Surrogate-model predictions

## hexagonal La2O3, Re substituting La and migrating via a La vacancy carrying total charge -4
ML-estimated r2SCAN results
migration barrier: 1.94 eV

## tetragonal ZrO2, mobile interstitial Pd [+3]
ML-predicted r2SCAN results
migration energy: 2.36 eV

## CdTe (F-43m), Zr interstitial, q = +2, zinc-blende
ML-HSE06 results
activation energy for migration: 1.25 eV

## zinc-blende InP, O_i(-2)
estimated HSE06 results
migration barrier: 1.82 eV

## BN, interstitial Y [+3], zinc-blende
surrogate HSE06 results
migration barrier: 2.39 eV

## zinc-blende GaAs, Fe interstitial, q = 0
ML-predicted r2SCAN results
energy barrier for diffusion (excluding formation): 0.54 eV

## TiSi2, Sn_Si with a neighbouring V_Si, C54
ML-predicted r2SCAN results
migration barrier: 1.1 eV

## zinc-blende AlAs, La on the Al site paired with a Al vacancy [-3]
ML-predicted HSE06 results
energy barrier for diffusion (excluding formation): 2.48 eV

## Y3Al5O12, interstitial Ge in charge state 0, garnet
surrogate HSE06 results
migration enthalpy: 0.59 eV

## germanium, Lu_int(+3)
estimated HSE06 results
rate-limiting migration barrier: 1.62 eV

## zircon-type ZrSiO₄ (No. 141), vanadium interstitial migration, singly positive
surrogate r²SCAN results
migration barrier: 0.63 eV

## CaF2, -1 state of the Lu_Ca-V_Ca pair, fluorite-type
surrogate r2SCAN results
diffusion barrier: 2.43 eV

## HfO2 (Pca21), Au migration by the interstitial mechanism, polar orthorhombic, charge +1
estimated r2SCAN results
energy barrier for diffusion (excluding formation): 1.22 eV

## MoS2, interstitial W atoms [0], bulk 2H
estimated r2SCAN results
hopping barrier for long-range diffusion: 1.47 eV

## β-Ga2O3, mobile interstitial As in the -1 charge state
estimated r2SCAN results
migration enthalpy: 0.71 eV

## ZnTe, +1 state of In atom at an interstitial site, zinc-blende
surrogate HSE06 results
migration barrier: 1.07 eV

## Si2N2O, interstitial Pt in the +2 charge state, orthorhombic
ML-estimated r2SCAN results
long-range migration barrier: 0.87 eV

## Y2O3, vacancy-mediated Cl_O (V_O partner) [+1], bixbyite
ML-estimated HSE06 results
hopping barrier for long-range diffusion: 2.83 eV

## ZnS, Ba_int carrying total charge +2, zinc-blende
ML-estimated r2SCAN results
diffusion barrier: 0.99 eV

## rutile SnO2, interstitial As atoms, q = +1
ML-predicted r2SCAN results
energy barrier for diffusion (excluding formation): 0.9 eV

## GaP (F-43m), interstitial Ta atom in the +3 charge state, zinc-blende
estimated r2SCAN results
hopping barrier for long-range diffusion: 1.8 eV

## In2O3 (Ia-3), Si migration by the interstitial mechanism, bixbyite, charge 0
estimated HSE06 results
rate-limiting migration barrier: 1.48 eV

## InGaAs2 (P-4m2), interstitial W diffusion, ordered zinc-blende, charge +1
estimated r2SCAN results
activation energy for migration: 0.88 eV

## YF3 (Pnma), Cr interstitial with charge +1, orthorhombic
ML-predicted r2SCAN results
long-range migration barrier: 1.29 eV